formula; space group; functional; vibrational free energy at 50 K [meV per atom]
CaZn2(O2)(AlO4)2; P1; ML-r2SCAN; 75.0
rhombohedral Ba7Rh(BO3)6; R-3; ML-r2SCAN; 82.1
monoclinic Sr2LaFeO6; C2/c; ML-r2SCAN+U; 53.6
Lu6NiO12; R-3; ML-r2SCAN; 59.6
FeCu10Rh14S32; I-4; ML-r2SCAN; 43.4
tetragonal Ba2Cu2O5; I4/mmm; ML-r2SCAN; 50.6
monoclinic CaYAgTe3; P2_1/m; ML-r2SCAN+rVV10; 18.9
rhombohedral Ca4ZnS5; R-3m; ML-r2SCAN+rVV10; 35.7
rhombohedral VMo4Se10; R3m; ML-r2SCAN+rVV10; 37.1
tetragonal ScBiOSe2; P4/nmm; ML-r2SCAN+rVV10; 34.0
AcTaO4; P2/c; ML-r2SCAN; 62.2
BNO4; Pbcm; ML-r2SCAN; 125.5